Neural-network predictions for materials that may not exist

Formula	Method	E_c − E_F at the interface [eV]
Co(0001)/YTaO4(−111) (M′-fergusonite type) interface	ML-r2SCAN+rVV10 with HSE06 band edges	1.9